Surrogate-model predictions for possibly hypothetical materials (not simulated directly).

Q: What does ML-DFT (PBEsol) give for Ni21Ge2B6 (Fm-3m)?
A: The lowest energy among non-FM spin configurations, referenced to FM is 1 meV per magnetic atom.